Estimates, from a fitted model

Columns: ML-estimated heat of formation [eV/atom]; ML-estimated Debye characteristic temperature [K]; ML-estimated thermal conductivity λ [W m⁻¹ K⁻¹]; ML-estimated polycrystalline bulk modulus [GPa]
La₃I₁₅Bi₂ is -1.1 115 0.39 14.2
Sm2Pb2O7 is -2.3 376 1.8 163
GeBi₂Te₂Br₆ is -0.60 132 0.38 20.5
NiH10SO9 is -1.2 432 2.0 33.2
ReFeO₃ (rhenium iron oxide) is -1.6 423 5.4 198
NaNbCoClO₄ is -2.2 356 2.1 62
KAu₂F₇ (potassium gold fluoride) is -1.5 165 1.1 19.2
PdCl₂O₂ is -0.27 193 4.1 20.8